Estimates for ideal, clean interfaces

ML-predicted r2SCAN+rVV10 predicts that Hf₅Te₄(110) [I4/m] with a Co₂AlSi₂(011̄1) [P3̄m1] overlayer has an interfacial work of separation of 1.4 J/m2.
ML-predicted r2SCAN+rVV10 gives Pm-3m NbIr3(111) on Pm-3m Fe4N(111) an interfacial work of separation of 5.6 J/m2.
ML-predicted r2SCAN+rVV10 gives CuGaTe₂(110) [I4̄2d] with a Li₂Se(110) [Fm3̄m] overlayer an interfacial work of separation of 0.8 J/m2.
ML-predicted r2SCAN+rVV10 predicts that TaSe₃(101̄) [P2₁/m] with a MnBi(101̄0) [P6₃/mmc] overlayer has an interfacial work of separation of 0.5 J/m2.
ML-predicted r2SCAN+rVV10 predicts that SiGe(110) [F4̄3m] with a B₁₃C₂(0001) [R3̄m] overlayer (remark: this method failed a lab check: work of separation) has an interfacial work of separation of 2.9 J/m2.
ML-predicted r2SCAN+rVV10 gives MoS₂(0001) [P6₃/mmc] with an YCu₅(101̄0) [P6/mmm] overlayer (remark: this method failed a lab check: work of separation) an interfacial work of separation of 1.4 J/m2.
ML-predicted r2SCAN+rVV10 gives Fm-3m Ag(110) on P21/m ZrS3(001) (remark: this method failed a lab check: work of separation) an interfacial work of separation of 0.7 J/m2.
ML-predicted r2SCAN+rVV10 gives Cs(111) [Im3̄m] with a Ti₂AlC(0001) [P6₃/mmc] overlayer an interfacial work of separation of 0.8 J/m2.
ML-predicted r2SCAN+rVV10 gives R-3m Pt3Te4(0001) on P63mc BeO(10-10) (remark: this method failed a lab check: work of separation) an interfacial work of separation of 0.3 J/m2.
ML-predicted r2SCAN+rVV10 predicts that InGaAs₂(001) [P4̄m2] [zincblende (100)] with a RbAu(110) [Pm3̄m] overlayer has an interfacial work of separation of 0.9 J/m2.
ML-predicted r2SCAN+rVV10 gives RbSmSe₂(101̄1) [R3̄m] with a Cu(100) [Fm3̄m] overlayer (remark: this method failed a lab check: work of separation) an interfacial work of separation of 0.8 J/m2.
ML-predicted r2SCAN+rVV10 predicts that Fm-3m TaC(100) on Pmmn Cu3Ge(001) has an interfacial work of separation of 1.9 J/m2.